A fitted model's guesses for materials that may not exist.

| formula | space group | method | remark | result |
|---|---|---|---|---|
| SrGa2Bi2O7 | R-3c | ML-r2SCAN meta-GGA | - | bulk modulus 59 GPa |
| monoclinic lithium iron nitride Li$_3$Fe$_5$N$_6$ | Cm | ML-HSEsol | - | predicted band gap 1.92 eV |
| CsPoBPS7 | P-1 | ML-HSE06 hybrid DFT | - | predicted band gap 2.38 eV |
| rhombohedral Pd-Mn-Zn compound Pd$_2$MnZn | R3m | ML-r2SCAN meta-GGA | - | mean linear thermal expansion at 300 K 14.0 ppm/K |
| orthorhombic Ti$_2$Al$_2$CrPdPt$_2$ | Imm2 | ML-r2SCAN meta-GGA | - | shear modulus 69 GPa |
| orthorhombic Ni$_3$B (001)/β-W (111) | - | ML-r2SCAN+rVV10 | this method failed a lab check | work of separation 6.04 J/m² |
| hexagonal platinum boride Pt$_2$B(10$\bar{1}$1) slab | P6$_3$/mmc | ML-r2SCAN meta-GGA | - | work function 5.35 eV |
| melt-quenched amorphous Zn-Ge-W-O (cation ratio Zn:Ge:W = 53:29:18) | - | ML-r2SCAN+rVV10 | a learned potential made the glass | density 5.48 g/cm³ |